Output of a DFT surrogate for possibly hypothetical materials (not simulated directly):

We ran ML-HSE on In₂P₄O₁₃ (No. 15) and found that its electronic permittivity is 2.56.